ML-DFT-r2SCAN gives one carbon and one silicon atom with their lattice sites swapped in SiC (space group F-43m) (charge: 0) an E_f (close antisite pair) of 6.04 eV.